C-doped Rh at 400 K by ML-DFT (r2SCAN) → ΔG_seg at grain boundaries -0.79 eV
Mg-doped Ti at 700 K by ML-DFT (r2SCAN) → ΔG_seg at grain boundaries -0.17 eV
Se-doped Rh at 450 K by ML-DFT (r2SCAN) → ΔG_seg at grain boundaries -1.15 eV
Bi-doped Ni at 650 K by ML-DFT (r2SCAN) → ΔG_seg at grain boundaries -1.15 eV
In in Cu at 450 K by ML-DFT (r2SCAN) → ΔG_seg at grain boundaries -0.57 eV
Au-doped Pt at 750 K by ML-DFT (r2SCAN) → ΔG_seg at grain boundaries -0.15 eV
Cd-doped Pt at 500 K by ML-DFT (r2SCAN) → ΔG_seg at grain boundaries -0.22 eV
Co-doped Ru at 550 K by ML-DFT (r2SCAN) → ΔG_seg at grain boundaries -0.33 eV
Cl-doped Au at 750 K by ML-DFT (r2SCAN) → ΔG_seg at grain boundaries -0.51 eV
I-doped Ni at 700 K by ML-DFT (r2SCAN) → ΔG_seg at grain boundaries -1.31 eV
Bi-doped Pd at 600 K by ML-DFT (r2SCAN) → ΔG_seg at grain boundaries -0.41 eV
Tl-doped Ni at 850 K by ML-DFT (r2SCAN) → ΔG_seg at grain boundaries -0.96 eV